Machine-learning estimates for known or invented materials

crystalline HfTiN2 deposited on amorphous SiO2 by ML-r²SCAN (remark: a learned potential made the glass) -> unrelaxed work of separation 1.22 J/m²
tetragonal Na2 O4 Rb1 S1 (space group I-42m) by ML-r2SCAN+U, with HSE06's ε∞ -> static dielectric constant 6.15
glassy Hf0.47Lu0.42Al0.11O1.735 by ML-r2SCAN+rVV10 (remark: a learned potential made the glass) -> Young's modulus 136 GPa
K2Al2O(PO4)2 (space group P-1) by ML-r²SCAN (remark: without LO-TO splitting) -> highest zone-center phonon 1210 cm-1